ML estimates for materials that may not exist (not simulated directly):

ML-r²SCAN run on amorphous (Al₀.₈Lu₀.₂)₂O₃ (remark: a learned potential made the glass) finished: static dielectric constant = 9.7
ML-r²SCAN run on amorphous silver-tellurium-selenium (23 at.% Ag, 49 at.% Te and 28 at.% Se) (remark: a learned potential made the glass) finished: static dielectric constant = 33.1